Estimates from a network trained on simulations for real and hypothetical materials.

| Crystal | Space group | Method | Universal anisotropy index |
|---|---|---|---|
| Ca1 Ge6 S4 Sr1 Te4 | Imm2, orthorhombic | ML-DFT (r2SCAN) | 1.90 |
| Bi2 Er1 I1 O4 | P4/mmm, tetragonal | ML-DFT (r2SCAN) | 1.30 |
| Ca1 Ge1 La1 O5 | P-1, triclinic | ML-r²SCAN+U | 1.94 |
| Cu2 Rh1 Zn5 | I4/mmm, tetragonal | ML-DFT (r2SCAN) | 2.55 |
| Al1 Cu2 Sr1 | R-3m, rhombohedral | ML-DFT (r2SCAN) | 2.9 |
| La1 Pd5 Si2 | Immm, orthorhombic | ML-DFT (r2SCAN) | 0.43 |
| Si4 Tl3 W1 | Pm, monoclinic | ML-DFT (r2SCAN) | 1.86 |
| Cl3 La3 Mn1 | I4$_1$32, cubic | ML-r²SCAN+rVV10 | 0.66 |
| O4 Ta1 Y1 | C2/c, monoclinic | ML-DFT (r2SCAN) | 0.54 |
| Al2 La1 Rh2 | P4/nmm, tetragonal | ML-DFT (r2SCAN) | 0.134 |
| As6 Be5 Y2 | Pbam, orthorhombic | ML-r²SCAN+rVV10 | 0.234 |
| Pt6 Rh1 Zr1 | P4/mmm, tetragonal | ML-DFT (r2SCAN) | 0.34 |
| B1 Ni2 Si1 W2 | P4/mmm, tetragonal | ML-DFT (r2SCAN) | 0.42 |
| Ni2 Sb3 | R-3c, rhombohedral | ML-DFT (r2SCAN) | 0.284 |
| Au2 Cu1 Pd4 Sb1 | R-3m, rhombohedral | ML-DFT (r2SCAN) | 5.9 |
| Ag1 Au3 O5 | C2/m, monoclinic | ML-r²SCAN+rVV10 | 4.4 |